Source of all values: a machine-learned model estimating the named method's output, not calculations or measurements. Some random noise has been added.

In this work, the pair binding energy (neutral charge states, negative if unbound) for the nearest-neighbour pair of a substitutional Pd atom and a single Ni atom replacing Si in Si (Fd-3m) at the ML-estimated HSE06 level is 1.0 eV.
The ML-estimated HSE06 prediction for the pair binding energy (energy of the isolated neutral defects minus that of the neutral pair) of a single Pd atom replacing Ge and Cd at a site normally held by Ge on neighbouring sites in SiGe is about 0.8 eV.
What does ML-estimated HSE06 give for the neutral binding energy (referenced to the two isolated neutral defects, positive if pairing is favoured) of the Cu-on-Ge substitution as a nearest neighbour of C at a site normally held by Si in SiGe, ordered as zinc blende (the real alloy is random)? 0.6 eV.
ML-estimated HSE06 defect-defect binding energy for Sn on the Ge sublattice next to the Zn_i defect in Ge (Fd-3m) (remark: all defects neutral): 0.1 eV.
The ML-estimated HSE06 functional places the pairwise binding energy for B substituting for Ge adjacent to the Al-on-Ge substitution in SiGe, ordered as zinc blende (the real alloy is random) (remark: all defects neutral) at 0.21 eV.
Evaluating the stepwise interstitial binding energy for a single Au interstitial bound to a single Bi2V defect in Si (Fd-3m) (remark: all defects neutral) with ML-estimated HSE06 gives about 3.73 eV.
Modelling one Br atom in place of a host Si atom next to Pt substituting for Ge in SiGe, ordered as zinc blende (the real alloy is random) with ML-estimated HSE06, one finds that the neutral-pair binding energy (positive when the pair is more stable than its separate neutral parts) is about 1.61 eV.
Evaluating the pair dissociation energy (energy needed to split the neutral pair into isolated neutral defects) for a complex of a single Br atom replacing Si and the Mn-on-Ge substitution at nearest-neighbour separation in SiGe (F-43m) with ML-estimated HSE06 gives 2.05 eV.
Density functional theory with ML-estimated HSE06 puts the pair binding energy (energy of the isolated neutral defects minus that of the neutral pair) for one S atom in an interstitial position immediately neighbouring interstitial Au in Si (Fd-3m) at about 0.6 eV.
For an extra Na atom between lattice sites held at a dopant-vacancy complex of composition As3V in germanium, the ML-estimated HSE06 incremental binding energy (separate cluster and interstitial minus the combined complex, all neutral) is 2.0 eV.
Using ML-estimated HSE06, we find that the sequential binding energy (energy with which the preformed neutral cluster holds one further neutral interstitial) for Si (Fd-3m) containing a single Cl interstitial attached to the vacancy-dopant cluster As4V is 1.1 eV.
Our ML-estimated HSE06 estimate of the binding energy (drop in energy from two distant neutral defects to one neutral pair) for Mn occupying one Ge site paired with one Ti atom in an interstitial position at nearest-neighbour distance in Ge is about 3.1 eV.
If you need the pair binding strength (energy by which the neutral pair lies below its separate neutral constituents) for interstitial S and a single Co interstitial on neighbouring sites in germanium, ML-estimated HSE06 gives 1.19 eV.
